These calculated values have been blurred a little, so none is exact

## baddeleyite-type HfO$_{2}$, copper-magnesium pair (Cu$_{\mathrm{i}}$–Mg$_{\mathrm{Hf}}$)
approximate HSE06 results
E$_{b}$ for (Mg$_{\mathrm{Hf}}$-Cu$_{\mathrm{i}}$)$^{0}$ formed from Mg$_{\mathrm{Hf}}^{2-}$ + Cu$_{\mathrm{i}}^{2+}$ (positive means attraction): 2.07 eV